Approximate values from a learned model for possibly hypothetical materials (not calculations)

Within ML-r2SCAN meta-GGA, the (10-11) face of O12 Sc6 Te1 (space group R-3) is found to have a surface energy σ of 1.49 J m-2.
The (101) face of Al1 As1 Hg2 Se2 Te1 (space group Pnma) was studied in ML-r2SCAN+rVV10, where its surface energy σ equals 0.34 J m-2.
The (110) surface of SrGdCoO4 (space group I4mm) was studied in ML-r2SCAN+U, where its surface energy σ equals 1.53 J m-2.
The (311) face of rubidium silver gallium bromide Rb<sub>2</sub>AgGaBr<sub>6</sub> (space group Fm-3m) was studied in ML-r2SCAN+rVV10, where its surface energy σ equals 0.25 J m-2.
The (151) face of scandium palladium silicide ScPdSi<sub>2</sub> (space group Cmcm) was studied in ML-r2SCAN meta-GGA, where its surface energy σ equals 1.25 J m-2.
The (100) face of double perovskite Ba<sub>2</sub>LuTaO<sub>6</sub> was studied in ML-r2SCAN meta-GGA, where its surface energy σ equals 1.20 J m-2.
Within ML-r2SCAN meta-GGA, the (010) face of calcium yttrium nickel nitride Ca<sub>2</sub>Y<sub>7</sub>Ni<sub>3</sub>N<sub>9</sub> (space group C2/m) is found to have a surface energy σ of 1.23 J m-2.
Within ML-r2SCAN meta-GGA, the (101) face of Co1 O6 Sn1 Te1 (space group Pnnm) is found to have a surface energy σ of 1.00 J m-2.
The (01-12) face of As2 Ba1 Ge2 (space group R-3m) was studied in ML-r2SCAN+rVV10, where its surface energy σ equals 0.55 J m-2.
The (0001) face of intermetallic Zr<sub>2</sub>Zn<sub>3</sub>Sn (space group R-3m) was studied in ML-r2SCAN meta-GGA, where its surface energy σ equals 1.44 J m-2.
The (112) face of intermetallic Ni<sub>5</sub>Pt (space group Cmmm) was studied in ML-r2SCAN meta-GGA, where its surface energy σ equals 2.03 J m-2.
Within ML-r2SCAN+rVV10, the (11-20) face of Ca1 Ga1 H1 Si1 (space group P3m1) is found to have a surface energy σ of 1.10 J m-2.